These calculated values have been blurred a little, so none is exact

Compound; Space group; System; Method; (−2/−1) CTL above the VBM [eV]
zinc-blende GaAs; F-43m; C on As's site next to Ga on As's site; approximate HSE06; 1.07